Approximate values: calculated results with some random noise added.

The approximate r2SCAN result for the (+1/−1) defect level above the top of the valence band of a defect pair of a substitutional aluminum impurity at the silicon site and an oxygen monovacancy (Al_Si–V_O) in quartz (silica) (No. 154) is 3.43 eV.
Turning to fluorine diffusing interstitially in α-quartz silica (No. 154, q=-1), the approximate HSE06 migration barrier E_m in the [0 0 1] direction amounts to about 0.1 eV.
[approximate HSE06] The pairing energy for C_S′ + Re_W^{×} -> (C_S–Re_W)′ (> 0 is attractive) for a defect pair of a substitutional carbon impurity at the sulfur site and a substitutional rhenium impurity at the tungsten site (C_S–Re_W) in tungstenite (tungsten disulfide) (No. 194) (remark: the donor level of Re_W is probably too deep) is 0.54 eV.
For a system consisting of Si on In's site next to Si on In's site in CuAu-I ordered InGaAs2 (P-4m2, an ordered alloy), the approximate HSE06 pairing energy for neutral defects (> 0 is attractive) is about -0.42 eV.
What does approximate r2SCAN give for the pairing energy for Zn_Al^{×} + V_Al^{•} -> (Zn_Al–V_Al)^{•} (> 0 is attractive) of a defect pair of a substitutional zinc impurity at the aluminum site and an aluminum monovacancy (Zn_Al–V_Al) in alpha-alumina (No. 167) (remark: Zn_Al–v_Al(+1) can rearrange into a lower defect; Zn_Al–v_Al can rearrange into a lower defect; the host may rearrange around v_Al(+1); v_Al can rearrange into a lower defect)? about 0.44 eV.
For a defect pair of a substitutional fluorine impurity at the oxygen site and a substitutional nitrogen impurity at the oxygen site (F_O–N_O) in beta-gallium oxide (No. 12), we find the approximate HSE06 metastable (+3/+2) defect level below the bottom of the conduction band to be 3.84 eV.
Next is a molybdenum–sulfur divacancy (V_Mo–V_S) in molybdenite (molybdenum disulfide) (No. 194) (remark: a lower state of v_Mo–v_S(-1) may be missing), where approximate r2SCAN puts the (0/−1) defect level above the top of the valence band at 0.26 eV.
Modelling Cl migration by the interstitial mechanism in GaN (P63mc, wurtzite, charge -1) with approximate HSE06, one finds that the 2D migration barrier in the (0 0 1) plane is 0.98 eV.
In the approximate HSE06 description of a defect pair of nitrogen on a lattice site and a hydrogen interstitial (N_Ge–H_i) in germanium-I (remark: N_Ge–H_i(-1) may not be converged), the pairing energy for n-type limit, E_F = E_c (> 0 is attractive) is 1.6 eV.
If approximate r2SCAN is used for C migration by the interstitial mechanism in Sc2O3 (Ia-3, bixbyite, charge +4), the resulting migration energy (E_m) for three-dimensional transport is 1.40 eV.
System: Ge on Si's site next to S on O's site in alpha-quartz SiO2 (P3221); functional: approximate HSE06; pairing energy for neutral defects (> 0 is attractive): about 0.49 eV.
